ML-DFT (r2SCAN) gives triclinic AuSn$_{2}$La$_{2}$Ba$_{4}$O$_{12}$ (space group P$\bar{1}$, #2) a predicted E$_{gap}$ of 1.14 eV.
ML-DFT (r2SCAN) predicts that tetragonal platinum selenide PtSe (space group P4$_{2}$/mbc, #135) has an ε$_{inf}$ of 15.9.